Values estimated by a neural network for known or invented materials (not first-principles results).

monolayer PtTe2 on Ti2CCl2 | ML-r2SCAN+rVV10 with HSE06 band edges (remark: this method failed a lab check) | electron barrier: 0.76 eV
monolayer Bi2Se3 on Mo(110) | ML-r2SCAN+rVV10 with HSE06 band edges (remark: this method failed a lab check) | electron barrier: -0.48 eV
single-layer antimonene supported on NbN (100) | ML-r2SCAN+rVV10 with HSE06 band edges (remark: this method failed a lab check) | electron barrier: 0.53 eV
single-layer phosphorene supported on Pt (110) | ML-r2SCAN+rVV10 with HSE06 band edges (remark: this method failed a lab check) | electron barrier: 0.42 eV